# Properties predicted by machine learning for real and hypothetical materials (not simulated directly)

We ran ML-r2SCAN+rVV10 on melt-quenched amorphous Ta$_{46}$Ge$_{24}$Te$_{30}$ (at.%) (remark: a learned potential made the glass) and found that its density is 10.15 g/cm³.
When ordered BaGe$_{0.5}$Si$_{1.5}$O$_{5}$ (P2$_{1}$, no. 4) is calculated with ML-r2SCAN+rVV10, the predicted band gap is 4.97 eV.
We ran ML-r2SCAN, from the Fermi surface on Ni$_{20}$V$_{3}$B$_{6}$ (Cmc2$_{1}$, no. 36) and found that its mean plasma frequency is 2.01 eV.
When La4YB8O18 (Cm) is calculated with ML-r²SCAN, the bulk modulus is 122 GPa.